Estimated by a model fitted to DFT

Formula  Space group  Case  Functional  Result
MgO (magnesium oxide)  -  Be on the Mg site adjacent to a Be interstitial defect (Be$_\text{Mg}$–Be$_\text{i}$)  ML-estimated DFT-HSE06  binding energy (positive if they attract) (Fermi level at the conduction band's bottom) 1.66 eV
β-gallium oxide  No. 12  Ge on the Ga site adjacent to Nb on the Ga site (Ge$_\text{Ga}$–Nb$_\text{Ga}$)  ML-predicted DFT-HSE06  binding energy (positive if they attract) (Fermi level at mid-gap) -0.61 eV
alpha-alumina  -  Fe on the Al site adjacent to a Co interstitial defect (Fe$_\text{Al}$–Co$_\text{i}$)  ML-estimated DFT-HSE06  binding energy (positive if they attract) (between neutral defects) 3.67 eV
HfO$_{2}$ (hafnium oxide)  No. 29  Cd on the Hf site adjacent to Re on the Hf site (Cd$_\text{Hf}$–Re$_\text{Hf}$)  ML-DFT-HSE06  binding energy (positive if they attract) (Cd_Hf(-2) + Re_Hf(-1) → Cd_Hf–Re_Hf(-3)) -0.11 eV
AlN (aluminum nitride)  -  O on the N site adjacent to P on the N site (O$_\text{N}$–P$_\text{N}$)  ML-estimated DFT-HSE06  binding energy (positive if they attract) (O_N(+1) + P_N(0) → O_N–P_N(+1)) 0.07 eV
rutile titanium dioxide  No. 136  In on the Ti site adjacent to Nb on the Ti site (In$_\text{Ti}$–Nb$_\text{Ti}$)  ML-DFT-HSE06  binding energy (positive if they attract) (between neutral defects) 2.91 eV
rutile germanium dioxide  -  P on the O site adjacent to Sb on the Ge site (P$_\text{O}$–Sb$_\text{Ge}$)  estimated DFT-HSE06  binding energy (positive if they attract) (P_O(+5) + Sb_Ge(+1) → P_O–Sb_Ge(+6)) -1.31 eV
tetragonal SrTiO3  I4/mcm  Y on Sr's site next to a vacancy of Sr  ML-predicted DFT-HSE06  binding energy (positive if they attract) (Y_Sr(+1) + v_Sr(0) → Y_Sr–v_Sr(+1)) 0.01 eV